Formula; Theory; Shortest distance across the interface [angstrom]
cubic LaRu2(110)/monoclinic CuNbO3(111), lattice match 3; ML-r²SCAN+rVV10; 2.07
trigonal Si3N4(10-10)/tetragonal La2O2Te(102); ML-r²SCAN+rVV10; 1.63
tetragonal AgIn5Se8(001)/antiperovskite Ti3AlN(100); ML-r²SCAN+rVV10; 2.41
orthorhombic PbZrO3(100)/α-B6O(01-12); ML-r²SCAN+rVV10; 1.42
cubic ScNiSb(100)/fcc Cu(110), lattice match 3; ML-r²SCAN+rVV10; 2.36
hexagonal MoC(10-10)/hexagonal Na3P(0001); ML-r²SCAN+rVV10; 2.42
tetragonal InGaAs2(001) [zincblende (100)]/rhombohedral CuFeO2(01-12); ML-r²SCAN+rVV10; 2.04
C2/c Pd5B2(100) on R-3m Sb2Te3(0001); ML-r²SCAN+rVV10; 2.61
cubic TiRu(111)/C40 TaGe2(10-10); ML-r²SCAN+rVV10; 2.40
Im-3m Ta(100) on P6/mmm YbSi2(10-11), fit 4; ML-r²SCAN+rVV10; 2.55
cubic ZrO2(110)/PbFCl-type LaSF(001); ML-r²SCAN+rVV10; 2.48
hexagonal LaZn5(0001)/fcc Au(111), lattice match 2; ML-r²SCAN+rVV10; 2.62
I4/m Ba2CaWO6(101) on P63/m Ba4Ta2O9(0001); ML-r²SCAN+rVV10; 2.33
cubic NdSe(100)/hexagonal NbN(10-10), lattice match 2; ML-r²SCAN+rVV10; 2.43
orthorhombic YSi(111)/fluorite CaF2(111); ML-r²SCAN+rVV10; 2.27
cubic ZnS(110)/loellingite FeAs2(010), lattice match 4; ML-r²SCAN+rVV10; 2.37